At the ML-r2SCAN level, a film of largely disordered PtY on Al$_2$O$_3$, with 2 interfacial O atoms per nm² (remark: a learned potential made the glass; this method failed a lab check) shows a gate electrode EWF of 3.37 eV.